Estimated by a model fitted to DFT

At the estimated r2SCAN+rVV10 level, a film of orthorhombic BiInO3 (100) on cubic CsPbBr3 (110) shows a work of separation of 0.68 J m⁻².

According to estimated r2SCAN+rVV10, a film of half-Heusler DyNiSb (110) on monoclinic HfS3 (001) has a work of separation of 1.28 J m⁻².

At the estimated r2SCAN+rVV10 level, a film of hexagonal LaGa2 (10-12) on perovskite Ti3AlC (110) shows a work of separation of 2.95 J m⁻².

According to estimated r2SCAN+rVV10, I4/mmm HfH2(101) on Pm-3m ScAl3(100) has a work of separation of 2.51 J m⁻².

At the estimated r2SCAN+rVV10 level, a film of monoclinic Ni3Sn4 (20-1) on scheelite-type CaZnF4 (001) (remark: this method failed a lab check: work of separation) shows a work of separation of 0.39 J m⁻².

According to estimated r2SCAN+rVV10, a film of tetragonal Nb3B2 (100) on xenotime TbPO4 (110) (remark: this method failed a lab check: work of separation) has a work of separation of 1.56 J m⁻².

At the estimated r2SCAN+rVV10 level, a film of cubic RuSi (100) on anti-Ruddlesden–Popper Ca4Bi2O (001) shows a work of separation of 1.88 J m⁻².

According to estimated r2SCAN+rVV10, Ni(001) on GeO2(100) (rutile structure) (remark: this method failed a lab check: a work of adhesion's change between two substrates) has a work of separation of 1.56 J m⁻².

According to estimated r2SCAN+rVV10, a film of hexagonal AlB2 (10-11) on orthorhombic Ba2PdF6 (100) (remark: this method failed a lab check: work of separation) has a work of separation of 1.53 J m⁻².

At the estimated r2SCAN+rVV10 level, a film of B2 YAg (110) on rhombohedral ZnTiO3 (0001) (remark: this method failed a lab check: work of separation) shows a work of separation of 2.43 J m⁻².

At the estimated r2SCAN+rVV10 level, a film of tetragonal CoSn2 (110) on monoclinic Pt5Se4 (001) shows a work of separation of 1.23 J m⁻².

According to estimated r2SCAN+rVV10, a film of rhombohedral BaSnF6 (11-20) on orthorhombic antiperovskite Sr3SiO (100) has a work of separation of 0.88 J m⁻².

According to estimated r2SCAN+rVV10, a film of trigonal Pd3P2S8 (0001) on hexagonal InN (0001)B has a work of separation of 0.69 J m⁻².

According to estimated r2SCAN+rVV10, a film of rhombohedral InF3 (10-14) on tetragonal CuAlS2 (110) has a work of separation of 1.36 J m⁻².

At the estimated r2SCAN+rVV10 level, the Mg (0001)/rutile-type SnO2 (101) interface (remark: this method failed a lab check: a work of adhesion's change between two substrates) shows a work of separation of 5.17 J m⁻².

At the estimated r2SCAN+rVV10 level, a film of cubic InAs (110) on orthorhombic Y3TaO7 (100) shows a work of separation of 0.84 J m⁻².

At the estimated r2SCAN+rVV10 level, a film of cubic Nb3Sn (111) on trigonal La2O3 (0001) (remark: this method failed a lab check: work of separation) shows a work of separation of 1.84 J m⁻².

According to estimated r2SCAN+rVV10, a film of cubic Sc4C3 (100) on orthorhombic Ag2BaSnS4 (001) has a work of separation of 2.36 J m⁻².

At the estimated r2SCAN+rVV10 level, a film of bcc Na (110) on rhombohedral B6As (10-11) (remark: this method failed a lab check: work of separation) shows a work of separation of 1.75 J m⁻².

At the estimated r2SCAN+rVV10 level, Fm-3m ScSb(100) on Pm-3m CsBr(110) (remark: this method failed a lab check: work of separation) shows a work of separation of 0.37 J m⁻².

At the estimated r2SCAN+rVV10 level, a film of hexagonal Tc (10-11) on L12 VRh3 (110) shows a work of separation of 5.27 J m⁻².

At the estimated r2SCAN+rVV10 level, a film of α-V2C (110) on hexagonal CdSe (11-20) (remark: this method failed a lab check: work of separation) shows a work of separation of 2.47 J m⁻².

According to estimated r2SCAN+rVV10, a film of rhombohedral InF3 (01-12) on rocksaline MgMoN2 (10-10) has a work of separation of 1.56 J m⁻².

According to estimated r2SCAN+rVV10, a film of rutile IrO2 (110) on anti-Ruddlesden-Popper Ca4P2O (001) (remark: this method failed a lab check: work of separation) has a work of separation of 1.68 J m⁻².

At the estimated r2SCAN+rVV10 level, a film of CaCu5-type ThIr5 (11-21) on cubic LaNi2 (111) shows a work of separation of 3.74 J m⁻².

According to estimated r2SCAN+rVV10, Fm-3m Pb(100) on R-3c ZnCO3(10-14) (remark: this method failed a lab check: work of separation) has a work of separation of 0.4 J m⁻².

At the estimated r2SCAN+rVV10 level, P63/mmc AuSn(0001) on Im-3m Ta(110) shows a work of separation of 3.57 J m⁻².

According to estimated r2SCAN+rVV10, a film of cubic MgAg (111) on rhombohedral RbSmO2 (0001) (remark: this method failed a lab check: work of separation) has a work of separation of 0.36 J m⁻².

According to estimated r2SCAN+rVV10, a film of tetragonal Hf5Te4 (100) on fcc Cu (111) has a work of separation of 1.1 J m⁻².

According to estimated r2SCAN+rVV10, a film of tetragonal FePt (100) on rhombohedral Bi2Se3 (0001) (remark: this method failed a lab check: work of separation) has a work of separation of 1.57 J m⁻².

At the estimated r2SCAN+rVV10 level, a film of tetragonal TiAlN2 (001) [rock salt (100)] on pyrite-type CuS2 (100) shows a work of separation of 2 J m⁻².

According to estimated r2SCAN+rVV10, a film of fcc Pt (111) on hexagonal Sc5Ge3 (10-10) has a work of separation of 4.93 J m⁻².